Surrogate-model predictions

film of Cmce Ga(111) on Fm$\bar{3}$m CoSi$_2$(110) by ML-estimated r²SCAN+rVV10 => work of separation 2.28 J/m²
Fm-3m Fe3Si(111) on R32 Ni3S2(10-11) by ML-estimated r²SCAN+rVV10 => work of separation 2.53 J/m²
film of P6$_3$/mmc Cd(0001) on F$\bar{4}$3m AlAs(111)A by ML-estimated r²SCAN+rVV10 (remark: this method failed a lab check: work of separation) => work of separation 0.92 J/m²
I4/mcm CuAl2(211) on P42/mnm MnF2(100) by ML-estimated r²SCAN+rVV10 (remark: this method failed a lab check: work of separation) => work of separation 1.01 J/m²
film of Cmcm ZrSi$_2$(010) on R$\bar{3}$m GeSb$_2$Te$_4$(0001) by ML-estimated r²SCAN+rVV10 (remark: this method failed a lab check: work of separation) => work of separation 1.6 J/m²
film of R$\bar{3}$c Ni$_3$C(01$\bar{1}$2) on P6$_3$/mmc Tb(10$\bar{1}$1) by ML-estimated r²SCAN+rVV10 => work of separation 4 J/m²
film of Pm$\bar{3}$m NdCd(100) on Fm$\bar{3}$m YH$_2$(111) by ML-estimated r²SCAN+rVV10 => work of separation 1.34 J/m²
Rh(001) on MgWO4(010) (wolframite structure) by ML-estimated r²SCAN+rVV10 (remark: this method failed a lab check: a work of adhesion's change between two substrates) => work of separation 0.98 J/m²
film of Pnma Sr$_2$Ge(001) on P$\bar{3}$m1 La$_2$O$_2$S(01$\bar{1}$1) by ML-estimated r²SCAN+rVV10 => work of separation 0.64 J/m²
film of P6/mmm TaB$_2$(10$\bar{1}$1) on Pm$\bar{3}$m HoHg(110) by ML-estimated r²SCAN+rVV10 => work of separation 2.51 J/m²
film of P2$_1$2$_1$2$_1$ ZnO$_2$H$_2$(001) on P6$_3$mc ZnO(10$\bar{1}$0) by ML-estimated r²SCAN+rVV10 => work of separation 1.48 J/m²
film of Pm$\bar{3}$n Nb$_3$Ge(111) on C2/m TaSb$_2$(10$\bar{1}$) by ML-estimated r²SCAN+rVV10 => work of separation 2.39 J/m²
film of I4/mcm Hf$_2$Si(211) on Fm$\bar{3}$m Pt(100) by ML-estimated r²SCAN+rVV10 => work of separation 5.6 J/m²
film of Fm$\bar{3}$m YH$_2$(111) on Fm$\bar{3}$m Cs$_2$SnCl$_6$(111) by ML-estimated r²SCAN+rVV10 (remark: this method failed a lab check: work of separation) => work of separation 1.68 J/m²
film of Fd$\bar{3}$m LaPt$_2$(111) on I4/mcm Mo$_5$Si$_3$(110) by ML-estimated r²SCAN+rVV10 => work of separation 3.06 J/m²
P3221 SiO2(10-11) on P4/nmm Ba2OTe(001) by ML-estimated r²SCAN+rVV10 => work of separation 1.26 J/m²
film of P4$_2$/mnm MoO$_2$(101) on P$\bar{6}$2m Pd$_2$Ge(11$\bar{2}$1) by ML-estimated r²SCAN+rVV10 => work of separation 1.79 J/m²
film of Fm$\bar{3}$m Rh(110) on Fm$\bar{3}$m TaC(100) by ML-estimated r²SCAN+rVV10 => work of separation 3.51 J/m²
film of C2/c Cu$_6$Sn$_5$(100) on Pm$\bar{3}$n Nb$_3$Ge(110) by ML-estimated r²SCAN+rVV10 => work of separation 3.53 J/m²
film of TiAl(101) on Ta-terminated Ta$_2$N(10$\bar{1}$1) by ML-estimated r²SCAN+rVV10 (remark: this method has passed no lab check, and failed one on pairs that react) => work of separation 4.15 J/m²
film of Immm Nb$_3$B$_4$(001) on Pmmn RuB$_2$(100) by ML-estimated r²SCAN+rVV10 => work of separation 4.47 J/m²
film of Cmc2$_1$ Bi$_2$GeO$_5$(100) on F$\bar{4}$3m GaAs(110) by ML-estimated r²SCAN+rVV10 => work of separation 1.13 J/m²
film of I4/mmm TaNi$_2$(110) on P4/mmm CoPt(101) by ML-estimated r²SCAN+rVV10 => work of separation 4.98 J/m²
film of P$\bar{4}$m2 CdZnTe$_2$(112) [zincblende (110)] on R$\bar{3}$m RbErS$_2$(10$\bar{1}$4) by ML-estimated r²SCAN+rVV10 => work of separation 0.4 J/m²
film of P4$_1$32 Ta$_3$Al$_2$C(100) on R$\bar{3}$m BaSiF$_6$(10$\bar{1}$0) by ML-estimated r²SCAN+rVV10 (remark: this method failed a lab check: work of separation) => work of separation 0.8 J/m²
Fm-3m HfB12(110) on R-3c LaAlO3(10-14) by ML-estimated r²SCAN+rVV10 (remark: this method failed a lab check: work of separation) => work of separation 2.68 J/m²
film of Cmcm Ta$_3$N$_5$(001) on Pbcn MgNb$_2$O$_6$(100) by ML-estimated r²SCAN+rVV10 => work of separation 2 J/m²
Fm-3m LiBr(100) on P-3m1 Cs2PtC2(10-10) by ML-estimated r²SCAN+rVV10 => work of separation 0.23 J/m²
Fm-3m BaO(100) on F-43m AlSb(110) by ML-estimated r²SCAN+rVV10 => work of separation 0.46 J/m²
film of Fm$\bar{3}$m Fe$_3$Al(100) on R$\bar{3}$m Ba$_3$As$_2$O$_8$(0001) by ML-estimated r²SCAN+rVV10 (remark: this method failed a lab check: work of separation) => work of separation 0.58 J/m²
P-31m CaSb2O6(10-11) on R3m InSe(0001) by ML-estimated r²SCAN+rVV10 => work of separation 0.32 J/m²
film of P$\bar{3}$m1 Rb$_2$PtC$_2$(10$\bar{1}$0) on I4$_1$/amd HfSiO$_4$(101) by ML-estimated r²SCAN+rVV10 => work of separation 0.74 J/m²